These calculated values have been blurred a little, so none is exact

HfO2 (Pca21), C on O's site next to Ta on Hf's site / approximate HSE06 / binding energy for neutral defects (isolated defects minus complex): 2.54 eV
diamond cubic Si (Fd-3m), Sb on Si's site next to interstitial C / approximate HSE06 / binding energy for EF at the CBM (isolated defects minus complex): 0.67 eV
2H-WSe2 (P6_3/mmc, No. 194), nearest-neighbor Va_{W}–Re_{W} pair / approximate HSE06 (remark: the donor level of Re_W is probably too deep) / binding energy for Re_{W}^{0} + Va_{W}^{2-} ⇌ (Re_{W}–Va_{W})^{2-} (isolated defects minus complex): 1.29 eV
low quartz (SiO2), nearest-neighbor Hf_{Si}–Ga_{Si} pair / approximate HSE06 (remark: Ga_Si–Hf_Si(-1) is lower with its parts further apart) / binding energy for Ga_{Si}^{-} + Hf_{Si}^{0} ⇌ (Ga_{Si}–Hf_{Si})^{-} (isolated defects minus complex): -0.2 eV
cubic diamond (C), nearest-neighbor Va_{C}–P_{C} pair / approximate HSE06 / binding energy for P_{C}^{+} + Va_{C}^{0} ⇌ (P_{C}–Va_{C})^{+} (isolated defects minus complex): 4.02 eV
bixbyite In2O3 (Ia-3), F on O's site next to F on O's site / approximate HSE06 / binding energy for EF at midgap (isolated defects minus complex): -0.4 eV
ordered Hf0.5Zr0.5O2 (Pc, No. 7), nearest-neighbor Va_{O}–Va_{Hf} pair, alloy with ordered site occupancy / approximate HSE06 (remark: the host may rearrange around v_Hf–v_O(+2); a lower state of v_Hf–v_O(+2) may be missing; v_Hf(0) can rearrange into a lower defect; the host may rearrange around v_Hf(0); v_Hf can rearrange into a lower defect) / binding energy for Va_{Hf}^{0} + Va_{O}^{2+} ⇌ (Va_{Hf}–Va_{O})^{2+} (isolated defects minus complex): 0.97 eV
CdTe, nearest-neighbor Va_{Cd}–Br_{Te} pair / approximate HSE06 / binding energy for neutral defects (isolated defects minus complex): 1.63 eV
anatase TiO2 (I4_1/amd, No. 141), nearest-neighbor F_{O}–F_{O} pair / approximate HSE06 / binding energy for neutral defects (isolated defects minus complex): -0.03 eV
β-Ga2O3 (C2/m), Al on Ga's site next to S on O's site / approximate HSE06 / binding energy for Al_{Ga}^{0} + S_{O}^{2+} ⇌ (Al_{Ga}–S_{O})^{2+} (isolated defects minus complex): -0.15 eV
ZnO, nearest-neighbor Si_{Zn}–Al_{Zn} pair / approximate HSE06 / binding energy for Al_{Zn}^{+} + Si_{Zn}^{2+} ⇌ (Al_{Zn}–Si_{Zn})^{3+} (isolated defects minus complex): -1.52 eV
4H-SiC (P63mc), C on Si's site next to Cl on C's site / approximate HSE06 (remark: C_Si–Cl_C can rearrange into a lower defect) / binding energy for C_{Si}^{0} + Cl_{C}^{+} ⇌ (C_{Si}–Cl_{C})^{+} (isolated defects minus complex): 2.67 eV
α-Al2O3 (R-3c), F on O's site next to interstitial H / approximate HSE06 / binding energy for F_{O}^{+} + H_{i}^{-} ⇌ (F_{O}–H_{i})^{0} (isolated defects minus complex): 1.22 eV
CuAu-I ordered In0.5Ga0.5As, nearest-neighbor Zn_{Ga}–Si_{In} pair, alloy with ordered site occupancy / approximate HSE06 / binding energy for EF at the VBM (isolated defects minus complex): 0.43 eV
sinoite (Si2N2O), nearest-neighbor Va_{N}–Al_{Si} pair / approximate HSE06 (remark: Al_Si–v_N can rearrange into a lower defect; v_N(0) can rearrange into a lower defect; v_N can rearrange into a lower defect) / binding energy for neutral defects (isolated defects minus complex): 3.94 eV
GaP, nearest-neighbor Va_{Ga}–Te_{P} pair / approximate HSE06 (remark: v_Ga can rearrange into a lower defect) / binding energy for EF at the CBM (isolated defects minus complex): 2.15 eV
GaSb, nearest-neighbor Va_{Sb}–Ga_{Sb} pair / approximate HSE06 (remark: Ga_Sb–v_Sb(0) may not be converged; Ga_Sb–v_Sb can rearrange into a lower defect; Ga_Sb(0) may not be converged; v_Sb can rearrange into a lower defect) / binding energy for neutral defects (isolated defects minus complex): 1.41 eV
m-ZrO2, nearest-neighbor Ca_{Zr}–Al_{Zr} pair / approximate HSE06 (remark: the host may rearrange around Al_Zr–Ca_Zr(-1); the host may rearrange around Ca_Zr(0)) / binding energy for Al_{Zr}^{-} + Ca_{Zr}^{0} ⇌ (Al_{Zr}–Ca_{Zr})^{-} (isolated defects minus complex): 1.24 eV